All results below come from a machine-learned surrogate that estimates what the named method would give; none is a calculation or measurement. Some random noise has been added.

For a Ga dopant on a La site complexed with W in an interstitial position in rhombohedral perovskite AlLaO3, we find the ML-estimated hybrid DFT (HSE06) binding energy (positive if they attract) (between neutral defects) to be 5.1 eV.
Applied to a pair made of bismuth substituting for oxygen and vanadium substituting for zinc in ZnO, ML-estimated hybrid DFT (HSE06) gives the complex binding energy (neutral pair from neutral constituents, positive = bound) as 1.5 eV.
In ML-estimated hybrid DFT (HSE06), the binding energy E_b (energy cost of separating the pair) for neutral pair from neutral constituents associated with the (Sn_Ga–Br_N) defect complex in wurtzite gallium mononitride is 0.17 eV.
We consider H_{N}–Sc_{Al} in AlN, for which the ML-estimated hybrid DFT (HSE06) E_bind (neutral pair from neutral constituents, positive = bound) is about 1.3 eV.
According to ML-estimated hybrid DFT (HSE06), the association energy (isolated defects minus complex) for neutral defects for the antimony–bismuth complex (Sb_F–Bi_F) in cubic CaF2 equals 2.29 eV.
In this work, the binding energy (positive if they attract) (between neutral defects) for the Ta–Sb complex (Ta$_{\mathrm{Hf}}$–Sb$_{\mathrm{O}}$) in HfSiO$_{4}$ (I4$_{1}$/amd, tetragonal) at the ML-estimated hybrid DFT (HSE06) level is 3.30 eV.
Within the ML-estimated hybrid DFT (HSE06) approximation, the binding energy (positive if they attract) (between neutral defects) for a Li interstitial paired with a Te-on-O substitution in rocksalt MgO takes the value about 0.2 eV.
The entry for the vanadium interstitial complexed with a vacant titanium site in anatase titanium(IV) oxide records the ML-estimated hybrid DFT (HSE06) complex binding energy (neutral pair from neutral constituents, positive = bound) as 8.49 eV.
